Calculated results with some random noise added

Compound, Space group, Case, Theory, Remark, Result
IGZO (InGaZnO4), P2/m, "substitutional Si impurity at the Ga site neighboring a Zn-on-Ga antisite, an ordered alloy", approximate HSE06 hybrid DFT, -, "E_bind (Fermi level at the valence band maximum, > 0 is attractive) 0.29 eV"
diamond cubic Si, Fd-3m, Te on Si's site next to Te on Si's site, approximate HSE06 hybrid DFT, -, "E_bind (neutral defects, > 0 is attractive) 1.16 eV"
cubic yttria, -, substitutional Ge impurity at the Y site neighboring a substitutional Si impurity at the Y site, approximate HSE06 hybrid DFT, -, "E_bind ((Ge_Y–Si_Y)^{+2} from Ge_Y^{+1} + Si_Y^{+1}, > 0 is attractive) 1.05 eV"
2H-tungsten disulfide, -, substitutional C impurity at the S site neighboring a substitutional C impurity at the S site, approximate HSE06 hybrid DFT, -, "E_bind ((C_S–C_S)^{0} from C_S^{0} + C_S^{0}, > 0 is attractive) 0.69 eV"
alpha-aluminum oxide, R-3c, substitutional La impurity at the Al site neighboring H in an interstitial position, approximate HSE06 hybrid DFT, -, "E_bind (Fermi level in the middle of the gap, > 0 is attractive) 0.24 eV"
hafnium silicate (HfSiO4), I41/amd, substitutional B impurity at the Si site neighboring an O vacancy defect, approximate HSE06 hybrid DFT, -, "E_bind (neutral defects, > 0 is attractive) 3.86 eV"
zincblende boron nitride, -, substitutional Mg impurity at the B site neighboring a substitutional O impurity at the N site, approximate HSE06 hybrid DFT, -, "E_bind (neutral defects, > 0 is attractive) 6.46 eV"
4H-silicon carbide, -, substitutional Mg impurity at the Si site neighboring a substitutional Ti impurity at the Si site, approximate HSE06 hybrid DFT, -, "E_bind (Fermi level at the conduction band minimum, > 0 is attractive) 0 eV"
zinc-blende GaAs, F-43m, Se on As's site next to Se on As's site, approximate HSE06 hybrid DFT, -, "E_bind (Fermi level at the valence band maximum, > 0 is attractive) 0.12 eV"
wurtzite aluminum nitride, P63mc, substitutional Ge impurity at the Al site neighboring a substitutional Li impurity at the Al site, approximate HSE06 hybrid DFT, -, "E_bind (Fermi level at the valence band maximum, > 0 is attractive) 0.12 eV"
wurtzite GaN, P63mc, S on N's site next to Zn on Ga's site, approximate HSE06 hybrid DFT, -, "E_bind (neutral defects, > 0 is attractive) 3.95 eV"
o-hafnia, Pca21, substitutional N impurity at the O site neighboring a substitutional Ta impurity at the Hf site, approximate HSE06 hybrid DFT, some electrons of N_O–Ta_Hf(-3) may be the host's own, "E_bind ((N_O–Ta_Hf)^{-3} from N_O^{-1} + Ta_Hf^{-2}, > 0 is attractive) 0.02 eV"
bixbyite In2O3, Ia-3, Al on In's site next to C on O's site, approximate HSE06 hybrid DFT, the host may rearrange around C_O(+4), "E_bind ((Al_In–C_O)^{+4} from Al_In^{0} + C_O^{+4}, > 0 is attractive) 0.73 eV"
CaF2, Fm-3m, Y on Ca's site next to a vacancy of F, approximate HSE06 hybrid DFT, -, "E_bind ((Y_Ca–Vac_F)^{+1} from Y_Ca^{+1} + Vac_F^{0}, > 0 is attractive) -0.03 eV"
rhombohedral LAO, -, substitutional Sr impurity at the La site neighboring a substitutional Sr impurity at the La site, approximate HSE06 hybrid DFT, the host may rearrange around Sr_La–Sr_La(+1), "E_bind (Fermi level at the valence band maximum, > 0 is attractive) 0.49 eV"
monoclinic ZrO2, P21/c, Ti on Zr's site next to interstitial O, approximate HSE06 hybrid DFT, the host may rearrange around Ti_Zr–O_i(-3), "E_bind ((Ti_Zr–O_i)^{-3} from Ti_Zr^{-1} + O_i^{-2}, > 0 is attractive) 0.27 eV"
α-quartz silica, -, substitutional Zr impurity at the Si site neighboring the O self-interstitial, approximate HSE06 hybrid DFT, -, "E_bind ((Zr_Si–O_i)^{+2} from Zr_Si^{0} + O_i^{+1} + h⁺, > 0 is attractive) 1.41 eV"
β-Ga2O3, C2/m, C on O's site next to Zn on Ga's site, approximate HSE06 hybrid DFT, -, "E_bind ((C_O–Zn_Ga)^{0} from C_O^{+1} + Zn_Ga^{-1}, > 0 is attractive) 0.9 eV"
A-type lanthana, -, substitutional F impurity at the O site neighboring a substitutional Ge impurity at the La site, approximate HSE06 hybrid DFT, a level of F_O(0) may be missing, "E_bind (neutral defects, > 0 is attractive) 2.96 eV"
HfZrO4, Pc, "Sr on Hf's site next to Ta on Hf's site, an ordered alloy", approximate HSE06 hybrid DFT, -, "E_bind (neutral defects, > 0 is attractive) 3.62 eV"
zinc telluride (ZnTe), F-43m, substitutional N impurity at the Te site neighboring a Zn vacancy defect, approximate HSE06 hybrid DFT, N_Te–v_Zn can rearrange into a lower defect, "E_bind ((N_Te–Vac_Zn)^{0} from N_Te^{-1} + Vac_Zn^{0} + h⁺, > 0 is attractive) 0.71 eV"
beta-Si3N4, P63/m, B on Si's site next to O on N's site, approximate HSE06 hybrid DFT, -, "E_bind ((B_Si–O_N)^{0} from B_Si^{-1} + O_N^{+1}, > 0 is attractive) 1.95 eV"
magnesium oxide (MgO), Fm-3m, substitutional Al impurity at the Mg site neighboring a substitutional Na impurity at the Mg site, approximate HSE06 hybrid DFT, -, "E_bind (Fermi level at the valence band maximum, > 0 is attractive) -0.02 eV"